This document contains no calculations or measurements, only machine-learned estimates of what each named method would give. Some random noise has been added.

Based on estimated HSE06, the binding energy (positive if they attract) (between neutral defects) for Mo on Ge's site next to Se on Ge's site in diamond-cubic Ge (Fd-3m) is estimated at 1.80 eV.
According to estimated HSE06, the interstitial-to-cluster binding energy for the Co_i defect bound to a vacancy whose nearest neighbours include one Ge in Si (silicon) (remark: all defects neutral) equals about 4.3 eV.
For one Cr atom in an interstitial position held at the Si2V complex in Ge (germanium), we find the estimated HSE06 interstitial trapping energy (energy before capture minus energy after, neutral charge states throughout) to be 3.8 eV.
In the case of a S–B defect pair (S<sub>i</sub>–B<sub>i</sub>) in diamond cubic silicon (Fd-3m), the binding energy (positive = bound) for neutral defects from estimated HSE06 is about 2.27 eV.
The short answer is that the estimated HSE06 binding energy (positive if they attract) (between neutral defects) for interstitial Cu next to interstitial Fe in zinc-blende SiGe (F-43m, an ordered alloy) is about 1.12 eV.
What does estimated HSE06 give for the binding energy Eb (neutral defects, positive = bound) of the tantalum–copper complex (Ta_Ge–Cuᵢ) in zincblende Si₀.₅Ge₀.₅ (an ordered alloy)? 0.86 eV.
As for Pd at an interstitial site held at the C4V complex in Si (remark: all defects neutral), the interstitial trapping energy with estimated HSE06 comes out at about 1.93 eV.
System: a nitrogen interstitial defect adjacent to substitutional vanadium in Si; functional: estimated HSE06; binding energy (positive if they attract) (between neutral defects): 2.8 eV.
